Machine-learning estimates, not calculations

zinc telluride, interstitial Co (Co(i)) diffusion, charge state 0 by ML-DFT-HSE06 -> migration barrier 0.29 eV
YOF in R-3m, P migration by the interstitial mechanism, rhombohedral, charge +3 by ML-estimated DFT-r2SCAN -> migration barrier 1.56 eV
gallium nitride, diffusion of the Cl(N)-V(N) complex, charge state +3 by ML-predicted DFT-r2SCAN -> migration barrier 3.95 eV
zinc blende ZnS, diffusion of the Ge(Zn)-V(Zn) complex, charge state 0 by ML-DFT-r2SCAN -> migration barrier 1.84 eV